compound & symmetry & system & theory & valence band maximum below the vacuum level [eV] \\
\hline
monoclinic ordered Hf$_{0.5}$Zr$_{0.5}$O$_{2}$(010) surface & Pc & from the bulk band edges & ML-r²SCAN & 7.89 \\
monoclinic Mg$_{2}$FeSbO$_{6}$(010) surface & P2$_{1}$/c & from the bulk band edges & ML-HSE06 & 7.98 \\
tetragonal Na$_{2}$ZnSnS$_{4}$(110) surface & I$\bar{4}$2m & from the bulk band edges & ML-r²SCAN & 4.51 \\
SeO2 & C2 & (113) surface, from the bulk band edges & ML-r²SCAN & 7.43 \\
orthorhombic Cs$_{2}$MnTiSe$_{4}$(101) surface & Fddd & from the bulk band edges & ML-r²SCAN & 4.18 \\
chalcopyrite Ga$_{0.5}$Al$_{0.5}$P(101) surface & - & from the bulk band edges & ML-HSE06 & 5.67 \\
rhombohedral Co$_{3}$NiC$_{4}$F$_{24}$(01$\bar{1}$2) surface & R$\bar{3}$ & from the bulk band edges & ML-HSE06 & 9.88 \\
β-CdP$_{2}$(111) surface & - & from the bulk band edges & ML-HSE06 & 5.60 \\
monoclinic CaSiO$_{3}$(001) surface & P2$_{1}$/m & from the bulk band edges & ML-r²SCAN & 6.71 \\
Cs2CaBr4 & Pnma & (001) surface, from the bulk band edges & ML-HSE06 & 6.96 \\
cubic Zn$_{2}$Ge$_{3}$O$_{8}$(100) surface & P4$_{3}$32 & from the bulk band edges & ML-r²SCAN & 7.52 \\
trigonal Ca$_{2}$SnTe$_{3}$(10$\bar{1}$2) surface & P$\bar{3}$m1 & from the bulk band edges & ML-r²SCAN+rVV10 & 4.23 \\
monoclinic TaSbAs$_{6}$Se$_{12}$(10$\bar{2}$) surface & Pm & from the bulk band edges & ML-r²SCAN+rVV10 & 5.10 \\
cubic Ba$_{2}$ZnTeO$_{6}$(331) surface & Fm$\bar{3}$m & from the bulk band edges & ML-r²SCAN & 5.29 \\
tetragonal Rb$_{15}$Te$_{6}$AuI$_{3}$Cl(101) surface & I4/mcm & from the bulk band edges & ML-HSE06 & 3.74 \\
rhombohedral KRhO$_{2}$(01$\bar{1}$2) surface & R$\bar{3}$m & from the bulk band edges & ML-HSE06 & 3.80 \\
monoclinic Ac$_{5}$O$_{8}$(101) surface & C2/m & from the bulk band edges & ML-HSE06 & 5.28 \\
cubic KAlO$_{2}$(110) surface & - & from the bulk band edges & ML-r²SCAN & 4.94 \\
AcOBr & P4/nmm & (102) surface, from the bulk band edges & ML-HSE06 & 6.49 \\
cubic CaSnF$_{6}$(110) surface & Fm$\bar{3}$m & from the bulk band edges & ML-HSE06 & 11.71 \\
tetragonal YVO$_{4}$(101) surface & I4$_{1}$/amd & from the bulk band edges & ML-r²SCAN & 6.02 \\
triclinic KSbClF$_{3}$(001) surface & P$\bar{1}$ & from the bulk band edges & ML-r²SCAN & 6.99 \\
Ra4Cu2H18C19S2O15 & P-1 & (021) surface, from the bulk band edges & ML-HSE06 & 6.15 \\
orthorhombic Mg$_{2}$SbN$_{3}$(110) surface & Cmc2$_{1}$ & from the bulk band edges & ML-r²SCAN & 5.59 \\